Surrogate-model predictions

According to surrogate hybrid DFT (HSE06), Lu on Hf's site next to Se on O's site in HfO2 [Pca21] (remark: shallow levels aren't counted) has a (5+/3+) level relative to the valence band maximum of 0.83 eV.

According to ML-predicted hybrid DFT (HSE06), the O-Cu pair (Oᵢ–Cuᵢ) in 4H-SiC (remark: shallow levels aren't counted) has a (1+/1-) level relative to the valence band maximum of 2.14 eV.